Surrogate-model predictions

{"compound": "β-Ga2O3", "space_group": "C2/m", "system": "Mo on Ga's site next to N on O's site", "method": "ML-HSE06", "pair binding energy (Mo_Ga(0) + N_O(-1) → Mo_Ga–N_O(-1)) [eV]": 0.08}
{"compound": "monoclinic ZrO2", "system": "Ca_Zr substitution paired with Zr substituting for O", "method": "ML-HSE06", "defect-pair binding energy for Ca_Zr(-2) + Zr_O(+2) → Ca_Zr–Zr_O(0) [eV]": 1.62}
{"compound": "germanium", "system": "interstitial H next to interstitial Ni", "method": "ML-HSE06", "binding energy (positive if they attract) (between neutral defects) [eV]": 0.47}
{"compound": "alpha-GaN", "system": "nearest-neighbour configuration of interstitial Cl and a single Sr atom replacing Ga", "method": "estimated HSE06", "pair binding energy (Sr_Ga(-1) + Cl_i(0) → Sr_Ga–Cl_i(-1)) [eV]": 0.6}
{"compound": "4H-SiC", "system": "I_C with a neighbouring V_C with charge +1", "method": "ML-predicted r2SCAN", "diffusion barrier [eV]": 5.38}
{"compound": "HfO2", "space_group": "Pca21", "system": "vacancy-mediated Be diffusion, polar orthorhombic, on Hf's site, paired with a vacancy of Hf, charge -6", "method": "estimated r2SCAN", "energy barrier for diffusion (excluding formation) [eV]": 1.93}
{"compound": "α-Al2O3", "system": "-2 state of O-site Si with an adjacent O vacancy", "method": "ML-estimated HSE06", "kinetic barrier to long-range diffusion [eV]": 5.08}
{"compound": "Si", "system": "complex formed by a substitutional Ge dopant and an interstitial vanadium atom", "method": "ML-estimated HSE06", "binding energy (positive means attraction) for Ge_Si⁰ + vanadiumᵢ⁺¹ -> (Ge_Si-vanadiumᵢ)⁺¹ [eV]": 0.06}
{"compound": "C", "space_group": "Fd-3m", "system": "Cu migration by the interstitial mechanism, diamond-cubic, charge +2", "method": "estimated HSE06", "activation energy for migration [eV]": 0.77}
{"compound": "bixbyite In2O3", "space_group": "Ia-3", "system": "nearest-neighbour configuration of the Cd_In substitutional defect and a single Al atom replacing In", "method": "ML-HSE06", "energy released by the reaction Al_In(0) + Cd_In(0) → Al_In–Cd_In(0) [eV]": 0.32}
{"compound": "GaAs", "space_group": "F-43m", "system": "O migration by the vacancy mechanism, zinc-blende, on As's site, paired with a vacancy of As, charge +2", "method": "ML-estimated r2SCAN", "energy barrier for diffusion (excluding formation) [eV]": 2.46}
{"compound": "α-quartz SiO2", "system": "one Li atom in an interstitial position paired with C substituting for O at nearest-neighbour distance", "method": "ML-HSE06", "remark": "shallow levels aren't counted", "0/-1 ionization level above the VBM [eV]": 4.35}